Estimates from a network trained on simulations for real and hypothetical materials.

With ML-r2SCAN meta-GGA, we obtain for non-crystalline SiMgON (34.2 at.% Si, 1.1 at.% Mg, 55 at.% O and 9.7 at.% N) (remark: a learned potential made the glass) an estimated gap with tail states of 4.06 eV.
Calculations on ZrNiFeIn (C2/m) with ML-HSE06 hybrid DFT yield an estimated band gap of 0.00 eV.
With ML-r2SCAN meta-GGA, we obtain for CoAg3S6 (P-31c) an estimated band gap of 0.00 eV.
With ML-r²SCAN+rVV10 with HSE06 band edges, we obtain for the Mg(0001)/monolayer WSi2N4 contact (remark: this method failed a lab check) an electron barrier of 0.71 eV.
With ML-r²SCAN+rVV10, we obtain for amorphous Al61Ta39 oxynitride with 46% N (remark: a learned potential made the glass) a density of 6.15 g/cm³.
Calculations on BaPb3O4 (P-3m1) with ML-r²SCAN+rVV10 yield a shear modulus of 15.0 GPa.
Calculations on a neutral K vacancy in KAu31S16 (R-3m) (K-rich) with ML-r²SCAN+rVV10 yield a formation energy of 4.04 eV.
With ML-r²SCAN with HSE06 band edges, we obtain for the O-terminated diamond(110)–LaPb3 interface (remark: this method failed a lab check) an electron barrier of 3.97 eV.
With ML-r2SCAN meta-GGA, we obtain for Al3Co3P5Ir5 (Pmn21) a shear modulus of 103 GPa.
Calculations on Sm2Cr3Ga2Fe9W7 (Cm) with ML-r2SCAN meta-GGA yield a plasma frequency of 1.66 eV.
With ML-HSE06 hybrid DFT, we obtain for non-crystalline silicon aluminum lanthanum oxide (Al/(Si+Al+La) = 0.34, La/(Si+Al+La) = 0.29) (remark: a learned potential made the glass) an estimated gap with tail states of 5.61 eV.
Calculations on substitutional Pm on the Hg site (PmHg) in Li2HgSiTe3S (Cm) with ML-r²SCAN+rVV10 with HSE06 band edges (remark: further charges may be stable; 4f levels left out) yield a transition level above valence band (+1/0) of 1.58 eV.
Calculations on Nb3Sn2Bi2Pd11 (P4/mmm) with ML-r2SCAN meta-GGA yield an estimated band gap of 0.00 eV.
Calculations on the (100) surface plane of Bi2ZrO6 (P212121) with an ML model of the study of adsorption in HSE06+D4 (starting from r²SCAN's structures) yield an adsorption energy of O by HSE06+D4 of 3.19 eV.
Calculations on the (012) surface plane of NaInTeS (I212121) with ML-RPBE yield an adsorption energy of H by RPBE of 0.43 eV.
With an ML model of the study of a defect (r²SCAN, against HSE06's band edges), we obtain for substitutional Cr on the In site (CrIn) in orthorhombic silver indium sulfide (remark: further charges may be stable) a defect's formation energy in mid-gap, under the growth that favours it of 1.26 eV.
With ML-r²SCAN+U+rVV10, we obtain for LiNb2AgO6 (P1) a bulk modulus of 118 GPa.
With ML-r2SCAN meta-GGA, we obtain for NaZnCl3 (P21) an electron effective mass of 0.47 m_e.
With ML-r²SCAN+rVV10, we obtain for amorphous Ga63Ge37 oxide (remark: a learned potential made the glass) a Young's modulus of 92 GPa.
With ML-r2SCAN meta-GGA, we obtain for KAsP2O7 (C2) an estimated band gap of 5.08 eV.
Calculations on non-crystalline strontium silicon titanium oxide (Si/(Sr+Si+Ti) = 0.26, Ti/(Sr+Si+Ti) = 0.04) with ML-r2SCAN meta-GGA (remark: a learned potential made the glass) yield an estimated gap with tail states of 3.59 eV.
Calculations on amorphous Ag44Zn37Sn19 oxide with ML-r²SCAN+rVV10 (remark: a learned potential made the glass) yield a density of 6.74 g/cm³.
Calculations on substitutional F on the Sb site (FSb) in Cs6Sb11S4 (P3m1) with ML-r²SCAN+rVV10 with HSE06 band edges (remark: further charges may be stable) yield a transition level above valence band (0/-1) of 0.69 eV.
With ML-r2SCAN meta-GGA, we obtain for ZrNiBa (F-43m) a shear modulus of 15.3 GPa.